Output of a DFT surrogate for materials that may not exist.

Task: estimate the ML-RPBE result for the (110) facet of Pt₅Ag₆ (C2/m).
Answer: CO adsorption energy using the revised PBE functional of Hammer, Hansen and Nørskov -1.47 eV

Task: estimate the ML-BEEF-vdW, on RPBE's structures result for the (111) surface of Ba2PtP3 (Fmmm).
Answer: energy of adsorption E_ad of hydrogen at the BEEF-vdW level -0.28 eV

Task: estimate the ML-RPBE result for the (0001) facet of Li₃Ir₂Si₃ (R3m).
Answer: CO adsorption energy using the revised PBE functional of Hammer, Hansen and Nørskov -1.15 eV

Q: What does ML-r2SCAN give for the (110) facet of Mg₁₂O₁₁ (P4/mmm)?
A: The ΔE_F* (r2SCAN) is -2.87 eV.

Task: estimate the ML-RPBE result for the (101̄7) facet of AlPt₆Au₂ (R3̄m).
Answer: ΔE_N (RPBE) 0.58 eV

Task: estimate the ML-r2SCAN result for the (100) surface of BiLa2Se4 (I-42d).
Answer: ΔE_N* (r2SCAN) 0.73 eV

Q: What does ML-RPBE give for the (100) facet of PtCuAu₁₄ (Amm2)?
A: The ΔE_H (RPBE) is 0.03 eV.

Task: estimate the ML-r2SCAN result for the (0001) facet of FeAlO₃ (R3̄).
Answer: r2SCAN-calculated adsorption energy E_ads for CH₃ 0.65 eV

Task: estimate the ML-RPBE result for the (130) facet of Ca₂LaRh₆Au₃ (Cc).
Answer: ΔE_H (RPBE) -0.69 eV

Q: What does an ML model of the study of adsorption in HSE06+D4 (starting from r2SCAN's structures) give for the (11-20) surface of Dy2Er4Th3Ti12 (R-3m)?
A: The energy of adsorption of oxygen from D4-corrected HSE06 is -3.70 eV.

Task: estimate the ML model of the study of adsorption in HSE06 (starting from r2SCAN+rVV10's structures) result for the (001) facet of Pt₃Sb (Pmmn).
Answer: HSE06 ΔE_ads(S) -0.96 eV

Q: What does an ML model of the study of adsorption in HSE06+D4 (starting from r2SCAN's structures) give for the (112) surface of IrPd2Cu (I4/mmm)?
A: The E_ads of HCOO (HSE06+D4) is -1.56 eV.

Q: What does ML-RPBE give for the (011) facet of Co₃CuSi₁₀AsRu₃ (P1̄)?
A: The ΔE_H (RPBE) is -0.36 eV.

Task: estimate the ML model of the study of adsorption in HSE06+D4 (starting from r2SCAN's structures) result for the (001) surface of LiCu30Zn20InGe4 (C2/m).
Answer: energy of adsorption of hydrogen from D4-corrected HSE06 0.11 eV

Q: What does ML-r2SCAN give for the (210) facet of Co₂FeAl (Fm3̄m)?
A: The r2SCAN-calculated adsorption energy E_ads for H₂O is -0.62 eV.

Task: estimate the ML-RPBE result for the (101̄1) facet of Mn₃Co₃C₄ (R3̄).
Answer: ΔE_O (RPBE) 0.13 eV

Q: What does an ML model of the study of adsorption in HSE06 (starting from r2SCAN's structures) give for the (100) surface of HfTi5N4 (C2/m)?
A: The HSE06 ΔE_ads(S) is -3.81 eV.

Q: What does an ML model of the study of adsorption in HSE06+D4 (starting from r2SCAN+rVV10's structures) give for the (123) surface of Ca3Ir4Ge7 (Immm)?
A: The E_ads of H₂O (HSE06+D4) is -0.81 eV.

Q: What does ML-RPBE give for the (001) facet of Nb₅Be₂As (I4/mcm)?
A: The ΔE_O (RPBE) is -2.81 eV.

Q: What does ML-RPBE give for the (100) facet of LiY₄N₄ (I4/mmm)?
A: The ΔE_N (RPBE) is -1.17 eV.

Task: estimate the ML-RPBE result for the (111) facet of MgRuPtSn (Pmmm).
Answer: ΔE_N (RPBE) 0.08 eV

Task: estimate the ML-RPBE result for the (112) facet of ZrCr₂GeC (Cmcm).
Answer: ΔE_N (RPBE) -1.33 eV

Q: What does ML-RPBE give for the (100) facet of YVS₄ (I4₁/amd)?
A: The ΔE_H (RPBE) is 0.15 eV.

Task: estimate the ML-RPBE result for the (203) facet of ordered TiGa₀.₂₅Al₀.₇₅ (P4/mmm).
Answer: ΔE_O (RPBE) -2.37 eV